# ML estimates for possibly hypothetical materials (not calculations)

[ML-r²SCAN shifted to the HSE06 gap] monoclinic Zn2Si3O8 (C2/m, monoclinic): photovoltaic efficiency limit of a 0.5 μm film from direct optical transitions = 0.0 %
[ML-r²SCAN+U+rVV10 shifted to the HSE06 gap] triclinic LiCaH4P4O14 (P-1, triclinic): photovoltaic efficiency limit of a 0.5 μm film from direct optical transitions = 0.3 %
[ML-r²SCAN shifted to the HSE06 gap] monoclinic Mg3NiHg2Mo6O24 (C2, monoclinic): photovoltaic efficiency limit of a 0.5 μm film from direct optical transitions = 0.1 %
[ML-r²SCAN shifted to the HSE06 gap] tetragonal Sr4CaF10 (I4cm, tetragonal): photovoltaic efficiency limit of a 0.5 μm film from direct optical transitions = 0.0 %
[ML-r²SCAN shifted to the HSE06 gap] CuTaO3 (R-3): photovoltaic efficiency limit of a 0.5 μm film from direct optical transitions = 5.8 %
[ML-r²SCAN+rVV10 shifted to the HSE06 gap] Na2USb2O6 (C2/m): photovoltaic efficiency limit of a 0.5 μm film from direct optical transitions = 10.9 %
[ML-r²SCAN shifted to the HSE06 gap] orthorhombic CdSmO2Br (Cmcm, orthorhombic): photovoltaic efficiency limit of a 0.5 μm film from direct optical transitions = 0.0 %
[ML-r²SCAN shifted to the HSE06 gap] monoclinic KRb3Tl3P12F45 (P2_1, monoclinic): photovoltaic efficiency limit of a 0.5 μm film from direct optical transitions = 0.1 %
[ML-r²SCAN+rVV10 shifted to the HSE06 gap] MgAl2SiP4 (Pmc21): photovoltaic efficiency limit of a 0.5 μm film from direct optical transitions = 5.1 %
[ML-r²SCAN shifted to the HSE06 gap] orthorhombic ZnGeAsN (I2_12_12_1, orthorhombic): photovoltaic efficiency limit of a 0.5 μm film from direct optical transitions = 24.3 %
[ML-r²SCAN+U shifted to the HSE06 gap] trigonal Ba3CoRu2O9 (P-3m1, trigonal): photovoltaic efficiency limit of a 0.5 μm film from direct optical transitions = 14.2 %
[ML-r²SCAN+U shifted to the HSE06 gap] triclinic Cs4Rb2CeCuF12 (P-1, triclinic): photovoltaic efficiency limit of a 0.5 μm film from direct optical transitions = 0.1 %
[ML-r²SCAN shifted to the HSE06 gap + SOC] orthorhombic SrAg2Ta2O7 (Immm, orthorhombic): photovoltaic efficiency limit of a 0.5 μm film from direct optical transitions = 4.0 %
[ML-r²SCAN+rVV10 shifted to the HSE06 gap] orthorhombic Rb2PdCl2F2 (P2_12_12_1, orthorhombic): photovoltaic efficiency limit of a 0.5 μm film from direct optical transitions = 0.4 %
[ML-r²SCAN+rVV10 shifted to the HSE06 gap] RbAuSe2 (P4/mbm): photovoltaic efficiency limit of a 0.5 μm film from direct optical transitions = 14.2 %
[ML-r²SCAN shifted to the HSE06 gap] triclinic Ba4Lu3ScCl4O8 (P-1, triclinic): photovoltaic efficiency limit of a 0.5 μm film from direct optical transitions = 0.0 %
[ML-r²SCAN+rVV10 shifted to the HSE06 gap] monoclinic Sc2SnSe5 (P2/c, monoclinic): photovoltaic efficiency limit of a 0.5 μm film from direct optical transitions = 20.7 %
[ML-r²SCAN shifted to the HSE06 gap] triclinic Ti15In3FeSe32F5 (P1, triclinic): photovoltaic efficiency limit of a 0.5 μm film from direct optical transitions = 24.4 %
[ML-r²SCAN+rVV10 shifted to the HSE06 gap] rhombohedral CsK2RbBe4Cl12 (R32, rhombohedral): photovoltaic efficiency limit of a 0.5 μm film from direct optical transitions = 0.0 %
[ML-r²SCAN+rVV10 shifted to the HSE06 gap] triclinic C15H15ClO2 (P-1, triclinic): photovoltaic efficiency limit of a 0.5 μm film from direct optical transitions = 0.2 %
[ML-r²SCAN+rVV10 shifted to the HSE06 gap] triclinic CsSiBr6 (P-1, triclinic): photovoltaic efficiency limit of a 0.5 μm film from direct optical transitions = 7.3 %
[ML-r²SCAN+rVV10 shifted to the HSE06 gap] monoclinic Cs2Bi2SnS6 (C2/m, monoclinic): photovoltaic efficiency limit of a 0.5 μm film from direct optical transitions = 10.1 %
[ML-r²SCAN+rVV10 shifted to the HSE06 gap] rhombohedral ScP2Se3S3 (R3, rhombohedral): photovoltaic efficiency limit of a 0.5 μm film from direct optical transitions = 22.3 %
[ML-r²SCAN shifted to the HSE06 gap] monoclinic CsNa2ZrF8 (P2/m, monoclinic): photovoltaic efficiency limit of a 0.5 μm film from direct optical transitions = 0.2 %